Machine-learning estimates, not calculations

## 4H-SiC, single O atom replacing C as a nearest neighbour of one F atom in place of a host C atom
estimated HSE06 results
remark: shallow levels aren't counted
thermodynamic +3/+2 level above the valence band: 1.44 eV

## α-quartz SiO2, interstitial C atom as a nearest neighbour of N at a site normally held by O
ML-predicted HSE06 results
remark: shallow levels aren't counted
location of ε(0/-1) above the valence band edge: 5.53 eV